Surrogate-model predictions

Calculations on interstitial fluorine (F(i)) diffusion in yttrium(III) oxide (Y2O3) (Ia-3) (bixbyite, singly positive) with ML-predicted hybrid DFT (HSE06) yield a migration barrier of 2.44 eV.